To the reader: each result here is what a machine-learned model estimates the named functional would give, not a calculation or measurement. Some random noise has been added.

Question: For interstitial Cl at the interface of Ir2Si (Co2Si type) on Si(110) (remark: an idealized interface), what is the bulk-to-interface segregation energy in estimated DFT-r2SCAN? Answer: -2.4 eV.
The short answer is that the estimated DFT-r2SCAN minimum segregation energy (interface minus semiconductor interior, at the most favourable site) for a single Cr interstitial where V meets Si(110) (remark: an idealized interface) is -2.43 eV.
Modelling interstitial Cl at the interface of Zr2Si on Si(111) (remark: an idealized interface) with estimated DFT-r2SCAN, one finds that the energy of segregation (dopant at the optimal interface site minus dopant in the semiconductor) is -2.6 eV.
The estimated DFT-r2SCAN number for the interface segregation energy (lowest-energy interface site minus semiconductor bulk site) of the TaGe2 (CrSi2 type)/Si(110) heterointerface hosting B substituting for Si (remark: an idealized interface) is -0.9 eV.
Within the estimated DFT-r2SCAN approximation, the segregation energy per atom (most stable interface position minus a position inside the semiconductor) for the Ca/Si(110) heterointerface hosting a single W interstitial (remark: an idealized interface) takes the value -2.6 eV.
For the NiGe/Si(110) interface with the B_Si substitutional defect (remark: an idealized interface), we find the estimated DFT-r2SCAN energy of segregation (dopant at the optimal interface site minus dopant in the semiconductor) to be -0.70 eV.
The estimated DFT-r2SCAN prediction for the energy of segregation (dopant at the optimal interface site minus dopant in the semiconductor) of an interface between Ti and SiGe(100) containing Te on the Si sublattice (remark: an idealized interface) is -2.25 eV.
As for substitutional In at the interface of Ru on Ge(100) (remark: an idealized interface), the segregation energy (minimum dopant energy over interface sites minus its energy within the semiconductor) with estimated DFT-r2SCAN comes out at -1.4 eV.
[estimated DFT-r2SCAN] The dopant segregation energy (best interface site relative to the semiconductor interior, negative if the interface is preferred) for an extra Pt atom between lattice sites at the buried interface of HfSi-covered Ge(110) (remark: an idealized interface) is -3.2 eV.
The estimated DFT-r2SCAN number for the interface segregation energy of an interface between Ca5Si3 and Ge(111) containing B at an interstitial site (remark: an idealized interface) is -3.59 eV.
